# Output of a DFT surrogate for possibly hypothetical materials (not first-principles results)

monoclinic Nd$_{5}$Mo$_{2}$O$_{12}$ (C2/m, monoclinic) was studied in ML-r2SCAN+U, where its B$_{0}$ equals 155 GPa.

Within ML-r2SCAN+rVV10, double-layer AgI (remark: this method failed a lab check) is found to have a W$_{sep}$ of 0.240 J/m^2.

The (110) surface of Ce2Rh2Ga (C2/c) was studied in ML-RPBE, where its RPBE ΔE$_{ads}$(*C) equals 2.15 eV.

Within ML-r2SCAN, rhombohedral bismuth metasilicate (R3m, rhombohedral) is found to have an ion-clamped dielectric constant (r²SCAN) of 4.66.

SiSn5SeS6 (R-3) was studied in ML-r2SCAN+rVV10, where its estimated energy band gap equals 1.24 eV.

MnCoGa6 (Cmmm) was studied in ML-r2SCAN, where its shear modulus equals 55 GPa.

Within ML-r2SCAN, the Mg_Nb + Nb_Mg antisite pair in triclinic MgNbO$_{3}$ (P$\bar{1}$, triclinic) (charge: 0) is found to have a defect formation energy E$_{form}$ of a closely spaced antisite pair of 1.27 eV.

rhombohedral Co$_{2}$Mn$_{3}$O$_{8}$ (R$\bar{3}$m, rhombohedral) was studied in ML-r2SCAN, where its B$_{0}$ equals 143 GPa.